compound; symmetry; theory; (ρλ)_max (worst transport axis) [×10⁻¹⁶ Ω m²]
Mn-Rh-Pt compound Mn4Rh3Pt; P4/mmm, tetragonal; ML-DFT (r2SCAN); 16.3
Y2Mg3Al6In9; I4/mmm; ML-DFT (r2SCAN); 18.9
Ta16Mn8Nb6C3 (tantalum manganese niobium carbide); R3m, rhombohedral; ML-DFT (r2SCAN); 48.5
B1 Co3 Ge1 Y1; P6/mmm, hexagonal; ML-DFT (r2SCAN); 35.6
C4 In5 N1; P31m, trigonal; ML-DFT (r2SCAN); 228
As2 Bi1 La6 S3; C2/m, monoclinic; ML-r2SCAN+rVV10; 31.2
CaHfAu4; P4/mmm; ML-DFT (r2SCAN); 31.3
Ca2MgAu4Zn3; P-4m2; ML-DFT (r2SCAN); 18.0
CuOs4Sb2 (copper osmium antimonide); P2/m, monoclinic; ML-DFT (r2SCAN); 54
Hf-Ir-Pd compound HfIrPd2; P4/mmm, tetragonal; ML-DFT (r2SCAN); 12.8
CrFe7Al4; P-3m1; ML-DFT (r2SCAN); 27.6
Pd5In2Ge (palladium indium germanide); Pbam, orthorhombic; ML-DFT (r2SCAN); 18.5